Estimated by a model fitted to DFT

1. P-3m1 SiTe2(10-10) on P63/mmc V2GaC(0001): ML-predicted r2SCAN+rVV10 work of separation per unit area 2.9 J/m2
2. P63/mmc Sr(10-10) on I4/mcm Cr5B3(101): ML-predicted r2SCAN+rVV10 work of separation per unit area 2.4 J/m2